| crystal | theory | remark | CBO (second layer relative to the first layer) [eV] |
|---|---|---|---|
| GaAs$_{0.6875}$Sb$_{0.3125}$/Al$_{0.0625}$Ga$_{0.9375}$As$_{0.875}$P$_{0.125}$ heterojunction grown on AlAs(001) | ML-HSE06 with spin–orbit coupling | this method failed a lab check | 0.02 |